Estimates, from a fitted model

# ML-estimated coefficient of thermal conductivity [W/(m K)]; ML-estimated coefficient of linear thermal expansion [10⁻⁶/K]
VN0.8As0.2 is 13, 9.4
YbZn2N2 [P-3m1] is 6.2, 11.7
Sn2TiSe4 is 0.75, 15.9
RbLu(WO4)2 is 2.7, 9.9
BaCd1.6Be0.4P2 is 1.8, 12.6
AgYSO is 2.0, 13.6
zinc hexafluorotitanate is 3.0, 18.6
YNi2Sb2 is 20, 14.4